A fitted model's guesses for real and hypothetical materials (not calculations)

formula	space group	case	functional	result
Zr8Ti7InNi7	P4/nmm	(110) surface	ML-RPBE	ΔE_N (RPBE) -2.9 eV
natrotantite (Na₂Ta₄O₁₁)	-	(01-15) face	ML-DFT (r2SCAN)	meta-GGA (r2SCAN) adsorption energy for *H 0.6 eV
Sc₂Zr₃	Cmcm, #63	(010) face	ML-RPBE	ΔE_H (RPBE) -0.8 eV
SrLa₂ZnO₅	I4/mcm, #140	(111) face	ML-DFT (r2SCAN)	meta-GGA (r2SCAN) adsorption energy for *H 0.1 eV
Ti₆InSn	P4/mmm, #123	(111) face	an ML model of the study of adsorption in HSE06 (starting from r2SCAN's structures)	adsorption energy E_ads of H at the HSE06 level -1.3 eV
Ta₃FeN₄	R-3m, #166	(01-18) face	an ML model of the study of adsorption in HSE06+D4 (starting from r2SCAN's structures)	adsorption energy E_ads of OH calculated using HSE06 with the D4 dispersion correction -1.5 eV
YMg6Ag6	Immm	(031) surface	an ML model of the study of adsorption in HSE06+D4 (starting from r2SCAN's structures)	adsorption energy E_ads of CO calculated using HSE06 with the D4 dispersion correction -1.5 eV
ScAu₄Si₂	Pnma, #62	(410) face	ML-RPBE	ΔE_N (RPBE) -0.4 eV
Ca₅Ga₂As	Pbam, #55	(041) face	ML-RPBE	ΔE_C (RPBE) 2.7 eV
NaLa₂Ag₅Pd	Pmm2, #25	(001) face	ML-DFT (r2SCAN)	meta-GGA (r2SCAN) adsorption energy for *H -0.4 eV
CoIr2Ge4	C2/m	(11-1) surface	ML-RPBE	ΔE_H (RPBE) -0.2 eV
Ce₂SiN₃	P-3m1, #164	(0001) face	an ML model of the study of adsorption in HSE06 (starting from r2SCAN's structures)	adsorption energy E_ads of F at the HSE06 level -2.4 eV
Ta₃Se₄	C2/m, #12	(001) face	ML-RPBE	ΔE_H (RPBE) -0.4 eV
CaCo₂Si₂	I4/mmm, #139	(110) face	ML-RPBE	ΔE_H (RPBE) -0.5 eV
ScPt₂Ag	P4/mmm, #123	(112) face	ML-RPBE	ΔE_H (RPBE) -0.4 eV
Pt₂CuAs₆	Pca2₁, #29	(010) face	an ML model of the study of adsorption in HSE06 (starting from r2SCAN's structures)	adsorption energy E_ads of O at the HSE06 level 1.5 eV
NbNiRhIn	F-43m	(100) surface	ML-RPBE	ΔE_H (RPBE) -0.4 eV
Ca₂MgGe₂	P4/mbm, #127	(201) face	ML-DFT (r2SCAN)	meta-GGA (r2SCAN) adsorption energy for *H -0.6 eV
TaNi2Zn	Fm-3m	(110) surface	ML-RPBE	ΔE_O (RPBE) -1.8 eV
ZrNbGaC	P-3m1	(0001) surface	ML-DFT (r2SCAN)	DFT-r2SCAN CO adsorption energy -3.3 eV
La₆Fe₂Co₉Si₂₁	Cm, #8	(31-1) face	ML-RPBE	ΔE_H (RPBE) -0.5 eV
LiVAl2	Cmcm	(110) surface	ML-DFT (r2SCAN)	meta-GGA (r2SCAN) adsorption energy for *O -1.9 eV
Sr₃Ni₂Ge₃	Cmcm, #63	(010) face	ML-RPBE	energy of adsorption of CO (GGA-RPBE) -1.0 eV
Ni₄S	P-42₁c, #114	(110) face	ML-RPBE	energy of adsorption of OH (GGA-RPBE) 0.1 eV
Hf₃MoZn₂	Fd-3m, #227	(311) face	ML-RPBE	ΔE_O (RPBE) -3.1 eV
NbNi₃Ga₂	P4/mmm, #123	(112) face	ML-RPBE	ΔE_H (RPBE) -0.7 eV
Ni₂Pt₃Al₂	Ibam, #72	(010) face	ML-RPBE	ΔE_C (RPBE) 3.0 eV
LaScZn₂	P4/mmm, #123	(115) face	ML-RPBE	energy of adsorption of OH (GGA-RPBE) -1.9 eV
Ba₂EuCo₃Sb₃Pt₆	P4/mmm, #123	(112) face	ML-RPBE	ΔE_Cl (RPBE) -1.5 eV
SrAu9Al2	I41/amd	(213) surface	an ML model of the study of adsorption in HSE06 (starting from r2SCAN+rVV10's structures)	energy of adsorption of CO from the Heyd–Scuseria–Ernzerhof (HSE06) functional -0.6 eV
Y2ScInS6	R3	(11-23) surface	an ML model of the study of adsorption in HSE06 (starting from r2SCAN+rVV10's structures)	adsorption energy E_ads of S at the HSE06 level 0.0 eV
CaMnBeP₂	P2₁/c, #14	(101) face	ML-RPBE	ΔE_N (RPBE) 0.7 eV